Within ML-r2SCAN meta-GGA, the Ba impurity in Cu at T = 450 K is found to have a free energy change per solute atom on segregation from the bulk to grain boundaries of -2.33 eV.
Within ML-r2SCAN meta-GGA, a-ZrO2 with a crystalline Ta3MoC4 metal gate (remark: a learned potential made the glass; this method failed a lab check) is found to have an EWF of 3.98 eV.
Sc51Sb35N14 glass (at.%) was studied in ML-r2SCAN+rVV10 (remark: a learned potential made the glass), where its material density equals 4.69 g cm⁻³.
Within ML-r2SCAN+rVV10, amorphous Zr65Al35 oxide (remark: a learned potential made the glass) is found to have a material density of 4.85 g cm⁻³.
The (011) surface of LaYIn2 (Pmmm) was studied in an ML model of the study of adsorption in HSE06 (starting from r2SCAN's structures), where its DFT-HSE06 adsorption energy of atomic hydrogen equals -0.65 eV.
Ga14Se86 glass (at.%) was studied in ML-r2SCAN+D3 (remark: a learned potential made the glass), where its estimated electronic gap not counting tail states equals 1.34 eV.
MgMnZn3Se5 (P21, no. 4) was studied in ML-r2SCAN meta-GGA, where its formation energy per atom equals -0.98 eV/atom.
Sr3CoNb2O9 (C2/m) was studied in ML-r2SCAN+U, where its average electron effective mass equals 1.01 m_e.
The (001) surface plane of CsPOS2 (Immm, no. 71) (from the bulk band edges) was studied in ML-HSE06 hybrid DFT, where its valence band maximum below the vacuum level equals 5.83 eV.
Within ML-r2SCAN with hybrid band edges, a-Ti0.9Si0.1O2 on an AlGaAs2 substrate (remark: a learned potential made the glass; this method failed a lab check) is found to have a conduction band offset (Ti0.9Si0.1O2 relative to AlGaAs2) of -0.03 eV.
the cubic TbHg (111)/rhombohedral AlF3 (0001) contact was studied in ML-r2SCAN+rVV10 with HSE06 band edges (remark: this method failed a lab check; 4f levels left out), where its Schottky barrier to the conduction band equals 2.43 eV.
Within ML-r2SCAN meta-GGA, the (10-14) surface of YTi7In2N3 (R-3m) is found to have a surface energy per unit area of 1.74 J m-2.
ZrTi5Fe6 (Cmmm, no. 65) was studied in ML-r2SCAN meta-GGA, where its estimated energy gap equals 0.00 eV.
Within ML-r2SCAN+U, Si7Ti2O9 (P-3m1) is found to have an elastic shear modulus of 59 GPa.
Within ML-r2SCAN meta-GGA, amorphous W59Nb41 oxide (remark: a learned potential made the glass) is found to have a DC dielectric constant of 14.4.
Within ML-r2SCAN+rVV10 with HSE06 band edges, I4/mcm KN3(112) on Cmc21 Cs2S3(010) is found to have a VBO (KN3 relative to Cs2S3) of -1.34 eV.
Within ML-r2SCAN meta-GGA, a-SiO2 with an AgTi metal gate (remark: a learned potential made the glass; this method failed a lab check) is found to have an EWF of 3.86 eV.
PtSi in contact with GaSb (110) was studied in ML-r2SCAN meta-GGA, where its interface energy per unit area equals 0.47 J m-2.
Within ML-r2SCAN meta-GGA, the neutral V_Ca defect in CaPdRh2 (Cmcm, no. 63) (Ca-rich) is found to have an E_form of 3.76 eV.
MoSi2N4 monolayer/Os (10-10) was studied in ML-r2SCAN+rVV10 with HSE06 band edges (remark: this method failed a lab check), where its Schottky barrier to the conduction band equals 0.49 eV.
P57H43 glass (at.%, ρ = 1.825 g/cm³) was studied in ML-r2SCAN+rVV10 (remark: a learned potential made the glass), where its formation energy E_f equals 0.11 eV/atom.
Within ML-r2SCAN meta-GGA, Na3Ir(NO2)6 (R-3m) (at 300 K) is found to have an isotope-pure lattice thermal conductivity (LTC) of 1.84 W/m·K.
Within ML-r2SCAN+rVV10 with HSE06 band edges, the cubic GaSb (110)/orthorhombic Si2N2O (110) interface, fit 3 is found to have a VBO (GaSb relative to Si2N2O) of 2.41 eV.
The (102) surface plane of CuMg2InSe4 (I-42m, no. 121) was studied in ML-r2SCAN+rVV10, where its valence band maximum below the vacuum level equals 5.32 eV.
Within ML-r2SCAN meta-GGA, SrIn2P2 (R-3m, no. 166) is found to have an elastic shear modulus of 38.0 GPa.
NaAgO (P-4) was studied in ML-r2SCAN meta-GGA, where its formation energy per atom equals -0.83 eV/atom.
The (10-17) surface of Si3GeC8 (R3) (from the bulk band edges) was studied in ML-r2SCAN meta-GGA, where its valence band maximum below the vacuum level equals 5.30 eV.
Within ML-r2SCAN+U, SrMg14TiO16 (Pmmm, no. 47) is found to have an estimated energy gap of 0.84 eV.
Within ML-r2SCAN with HSE06 band edges, Hf2Ni in contact with BP (110) (remark: this method failed a lab check) is found to have a Schottky barrier to the conduction band of 1.17 eV.
Within ML-r2SCAN+rVV10 with HSE06 band edges, the In (101)/CaCO3 (10−14) interface is found to have a Schottky barrier to the conduction band of 3.27 eV.
Within ML-r2SCAN meta-GGA, Ca8In2Ti3 (Cmmm, no. 65) is found to have a plasma frequency ω_p of 1.53 eV.
Ba2Ag2NiO2Se2 (I4/mmm, no. 139) was studied in ML-r2SCAN meta-GGA, where its elastic shear modulus equals 35.4 GPa.